According to an ML model of the study of a defect (r2SCAN, against HSE06's band edges), interstitial P in BaMg2Te3 (Immm) (remark: further charges may be stable) has an E_f(defect) at EF = (EV + EC)/2 for the most favorable chemical potentials of 1.80 eV.
At the ML-r2SCAN+rVV10 level, Ge0.49Si0.17Se0.34 glass (remark: a learned potential made the glass) shows a mass density of 4.46 g/cm^3.
According to ML-r2SCAN+rVV10, CsBiZnTe3 (Cmcm) (remark: without LO-TO splitting) has a maximum zone-center phonon frequency (no LO-TO splitting) of 181 cm⁻¹.
At the ML-HSE06 + SOC level, the InAs1−xPx (x = 0.5)/InxGa1−xAs (x = 0.4375) heterojunction, strained to GaSb (001) (remark: this method failed a lab check) shows a valence band lineup (first layer measured from the second layer) of -0.30 eV.
At the ML-HSE06 + SOC level, the In0.75Ga0.25As0.5625Sb0.4375/AlxGa1−xSb (x = 0.1875) heterojunction, strained to In0.625Al0.375As (001) (remark: this method failed a lab check) shows a valence band lineup (first layer measured from the second layer) of -0.16 eV.
At the ML-r2SCAN+rVV10 level, Zn0.5Ge0.2In0.16Al0.14O1.35 glass (remark: a learned potential made the glass) shows a Young's modulus of 95 GPa.
At the ML-r²SCAN level, IrW on ZrO2, with 7 O/nm² at the interface (remark: a learned potential made the glass) shows a work of separation W_sep without relaxation of 2.72 J/m².
According to ML-r²SCAN, C6H18I2N2 (P21/c) has a shear modulus of elasticity of 4.71 GPa.
According to ML-HSE06 + SOC, the ZnxMg1−xS (x = 0.1875)/MgS1−xSex (x = 0.0625) heterojunction, strained to GaAs (001) (remark: this method failed a lab check) has a valence band lineup (first layer measured from the second layer) of 0.08 eV.
According to ML-r2SCAN+rVV10, Lu2Nb3AgIr2 (Fm-3m) has a shear modulus of elasticity of 59 GPa.
According to ML-r2SCAN+rVV10, C12H28N6VS2 (P-1) has an effective hole mass of 21.9 m_e.
At the ML-r²SCAN level, non-crystalline Zr0.61Al0.39 (remark: a learned potential made the glass) shows a formation energy E_f of -0.25 eV/atom.
According to ML-r²SCAN, Sc2HfO5 (Cmcm) has a high-frequency dielectric constant ε∞ of 3.86.
At the ML-r²SCAN level, NbFe2Rh2 (C2/c) shows a predicted band gap of 0.00 eV.
At the ML-r²SCAN level, Tl in Ta at 450 K shows a free energy of solute segregation to grain boundaries of -0.55 eV.
At the ML-r2SCAN+rVV10 level, cubic MgAg(100) covered by cubic LaNi2(111), fit 2 (remark: this method failed a lab check) shows an ideal work of separation (W_sep) of 2.37 J/m².
According to ML-r²SCAN, ZrNi3 on diamond(001) has an interfacial energy of 3.64 J/m².
At the ML-r²SCAN level, Zr6Al12Ni3Sn9Pd (P3m1) shows a bare plasma frequency ωpl of 2.77 eV.
According to ML-r²SCAN, Tb3B4Ir4Rh8C8 (P42/n) (remark: 4f levels left out) has a predicted band gap of 0.00 eV.
At the ML-r2SCAN with HSE06 band edges level, Al on the Na site in Na4AlCuCl8 (Fmm2) (remark: further charges may be stable) shows a (0/+) donor level above the valence band of 2.07 eV.
According to ML-r2SCAN+rVV10, SnY5(10-13) (P-3m1) has a surface formation energy of 1.14 J/m².
According to ML-r2SCAN with HSE06 band edges, Si on Ge's site in GeO2 (P42/mnm) (in the growth that favours it most) (remark: further charges may be stable) has a formation energy for EF in the middle of the band gap of 0.43 eV.
According to ML-r2SCAN+rVV10, R32 Ga7Te10(01-12) on P63mc GaN(10-10) (remark: this method failed a lab check) has an ideal work of separation (W_sep) of 1.02 J/m².
According to ML-HSE, a N self-interstitial in Ti2ON2 (Cmc21) (remark: further charges may be stable) has a (0/+) donor level above the valence band of 1.23 eV.
According to ML-r2SCAN+rVV10 with HSE06 band edges, orthorhombic BaSiO3(001) with an orthorhombic Sr2Ge(010) overlayer has a valence band lineup (film measured from the substrate) of 5.05 eV.
According to ML-HSE, Nb4Ir6Te19 (I23) has a predicted band gap of 0.14 eV.
According to ML-HSE06 + SOC, the GaAs/ZnxCd1−xS (x = 0.375) heterojunction, strained to GaAs (001) (remark: this method failed a lab check) has a conduction band lineup (second layer measured from the first layer) of -0.33 eV.
At the ML-HSE level, Mg3NiNb2O9 (Cm) shows a predicted band gap of 4.06 eV.
According to ML-HSE06 + SOC, the GaAs1−xSbx (x = 0.125)/Si1−xGex (x = 0.6875) heterojunction, strained to Ge (001) (remark: this method failed a lab check) has a conduction band lineup (second layer measured from the first layer) of -0.04 eV.
According to ML-HSE06 + SOC, the GaAs1−xPx (x = 0.4375)/Ge heterojunction, strained to Sn (110) (remark: this method failed a lab check) has a valence band lineup (first layer measured from the second layer) of -0.55 eV.
At the ML-r²SCAN level, largely disordered CrMg on HfO2 (remark: a learned potential made the glass) shows a work of separation W_sep without relaxation of 2.76 J/m².
According to ML-r2SCAN+rVV10, Sn0.52Mg0.36Ta0.12O1.7 glass (remark: a learned potential made the glass) has a Young's modulus of 126 GPa.